According to ML-r²SCAN, Au3 Rb1 Si2 [Pmmn] has a K0 of 65 GPa.
According to ML-HSE, Gd2 Mn2 O7 [Ima2] has a predicted energy band gap of 2.5 eV.
At the ML-r²SCAN level, a Tc3Al/amorphous HfSiO4 stack (remark: a learned potential made the glass; this method failed a lab check) shows an EWF of 4.2 eV.
At the ML-r2SCAN+rVV10 level, a bilayer of Al2O3 (remark: this method failed a lab check) shows an interfacial work of separation of 0.40 J m⁻².